Machine-learning estimates, not calculations

formula & theory & work of separation [J/m^2] \\
\hline
P-62m SrP(10-10) on P4/nmm LaSF(101) & surrogate r2SCAN+rVV10 & 1.39 \\
P-4m2 AlInP2(100) [zincblende (110)] on Ima2 Sr2In2O5(100) & surrogate r2SCAN+rVV10 & 2.86 \\